CaZn₂Sb₂ [P-3m1], at T = 300 K by ML-DFT-r2SCAN => percentage contribution of four-phonon processes to the scattering of heat-carrying phonons 13
Mn3HgS6 [R-3] by ML-DFT-r2SCAN => magnitude of the spin polarisation of the Fermi-level density of states 91 %
MnSi [P4/mmm] by ML-DFT-r2SCAN => maximum local moment m_max 2.5 μB
Y₂Rh [Pnma] by ML-DFT-r2SCAN => reflection dip wavelength λ_dip 496 nm
BaRhO₃ [Cmcm] by ML-DFT-r2SCAN => reflectivity at 450 nm 24 %
SrPd₂Rh [P1] by ML-DFT-r2SCAN => vibrational Helmholtz free energy at 100 K 16 meV/atom
niobium aluminum titanium tantalum oxide glass (Nb₀.₄₄Al₀.₃₇Ti₀.₁Ta₀.₀₉O₂.₀₈) by ML-r2SCAN+rVV10 (remark: a learned potential made the glass) => average bond length 1.91 angstrom
YCuZn [Pnma] by ML-DFT-r2SCAN => volume 19 Å^3/atom